Within ML-r2SCAN meta-GGA, Pt14CrTa [P4/mmm] is found to have a Young modulus of 223 GPa.